Estimated by a model fitted to DFT

SiGe, ordered as zinc blende (the real alloy is random), 1NN complex of the In_Ge substitutional defect with a single As atom replacing Si by ML-HSE06 => charge-neutral pair binding energy 1.75 eV
monoclinic HfO2 (P21/c), W atom occupying a Hf site paired with a Cr atom at an interstitial site by estimated HSE06 => binding energy (positive if they attract) (W_Hf(+2) + Cr_i(+4) → W_Hf–Cr_i(+6)) -1.42 eV
Hf0.5Zr0.5O2 in hafnia's polar orthorhombic form, with Hf and Zr in alternate (001) planes, Ag_Hf-Ti_Zr pair by ML-estimated HSE06 (remark: shallow levels aren't counted) => transition level for -3/-4 relative to the VBM 4.34 eV
Si2N2O (Cmc21), Cl occupying one N site directly beside interstitial F by ML-estimated HSE06 (remark: shallow levels aren't counted) => E_C − ε(-2/-3) 0.21 eV